- R3̄m KLaTe₂ (101̄4) with a Fm3̄m YSb (100) overlayer: ML-r²SCAN+rVV10 shortest interatomic distance across the interface 3.1 Å
- F4̄3m HoNiSb (110) with a P6₃/mmc Hf (101̄1) overlayer: ML-r²SCAN+rVV10 shortest interatomic distance across the interface 2.5 Å
- I4₁/amd ZrSiO₄ (110) with an Im3̄m Li (110) overlayer: ML-r²SCAN+rVV10 shortest interatomic distance across the interface 1.8 Å
- Fm3̄m Ir (111) with a P6₃/mmc YCuO₂ (101̄0) overlayer: ML-r²SCAN+rVV10 shortest interatomic distance across the interface 2.1 Å
- I4/mmm In(110) on I4/mcm CuAl2(101): ML-r²SCAN+rVV10 shortest interatomic distance across the interface 2.7 Å
- Fm-3m ScB12(110) on Cm ScAl3N4(010) [wurtzite (11-20)]: ML-r²SCAN+rVV10 shortest interatomic distance across the interface 1.5 Å
- Pnna SnWO4(010) on P63/mmc CuAlO2(11-20): ML-r²SCAN+rVV10 shortest interatomic distance across the interface 2.1 Å
- I4/mmm Bi₂O₂Se (103) with a Pm3̄m HfRu (110) overlayer: ML-r²SCAN+rVV10 shortest interatomic distance across the interface 2.0 Å
- R-3m Sr3P2O8(0001) on I4/mmm Sr4As2O(101), fit 2: ML-r²SCAN+rVV10 shortest interatomic distance across the interface 2.5 Å
- Pca2₁ CoAsS (010) with a P4₂/mnm TaO₂ (100) overlayer: ML-r²SCAN+rVV10 shortest interatomic distance across the interface 2.1 Å
- Pm-3m NbIr3(100) on Fdd2 PdF4(010): ML-r²SCAN+rVV10 shortest interatomic distance across the interface 1.9 Å
- P4̄3m Cu₃NbSe₄ (110) with an I4₁/amd Sn (100) overlayer: ML-r²SCAN+rVV10 shortest interatomic distance across the interface 2.6 Å
- Cmcm YGe(001) on Cmm2 V2MoO8(010): ML-r²SCAN+rVV10 shortest interatomic distance across the interface 2.1 Å
- 6H SiC (0001)B with an I4/mcm W₅Si₃ (110) overlayer: ML-r²SCAN+rVV10 shortest interatomic distance across the interface 2.1 Å
- P3̄m1 MgI₂ (0001) with a R3̄m Bi (011̄2) overlayer: ML-r²SCAN+rVV10 shortest interatomic distance across the interface 3.8 Å
- F4̄3m CdS (110) with a P6₄22 TaSi₂ (101̄1) overlayer: ML-r²SCAN+rVV10 shortest interatomic distance across the interface 2.2 Å
- Pm3̄m MgHfO₃ (100) with a P3̄m1 HfS₂ (0001) overlayer: ML-r²SCAN+rVV10 shortest interatomic distance across the interface 2.8 Å
- P6₃/mmc CrSb (101̄0) with an I4̄2m Cu₂HgGeS₄ (110) overlayer: ML-r²SCAN+rVV10 shortest interatomic distance across the interface 2.4 Å
- Ima2 Sr₂In₂O₅ (100) with a P6₃/mmc Ru (101̄1) overlayer: ML-r²SCAN+rVV10 shortest interatomic distance across the interface 2.0 Å
- Pnma GdScO3(001) on C2/c Ta2O5(100): ML-r²SCAN+rVV10 shortest interatomic distance across the interface 2.0 Å
- Fm3̄m Cu (100) with an I4/mmm TiGa₃ (001) overlayer, lattice match 4: ML-r²SCAN+rVV10 shortest interatomic distance across the interface 2.4 Å
- Fd3̄m Si (100) with a P6/mmm TiB₂ (101̄2) overlayer: ML-r²SCAN+rVV10 shortest interatomic distance across the interface 2.0 Å
- C2/m TaAs₂ (201̄) with a Pm3̄m YPt₃ (100) overlayer, lattice match 3: ML-r²SCAN+rVV10 shortest interatomic distance across the interface 2.4 Å
- Fdd2 Sr₃As₄ (110) with a Pm3̄m VRh₃ (100) overlayer: ML-r²SCAN+rVV10 shortest interatomic distance across the interface 2.4 Å